Estimates, from a fitted model

Columns: ML-estimated volume per atom V₀ [Å³]; ML-estimated shear modulus [GPa]
VNiAgO$_{4}$, 11.82 38.3
AlH4C4Cl3N2, 15.02 6.1
Cs$_{2}$NiH$_{4}$, 22.2 5.8
Ti$_{2}$AlC$_{0.6}$N$_{0.4}$, 13.47 121
NaFeP2H8Cl6, 15.98 8.4
B$_{3}$La$_{2}$O$_{9}$Rb$_{3}$, 15.73 22.5
Co$_{2}$NiTeF$_{10}$, 13.08 25.8
Sr$_{3}$Er(BO$_{3}$)$_{3}$, 12.79 44.0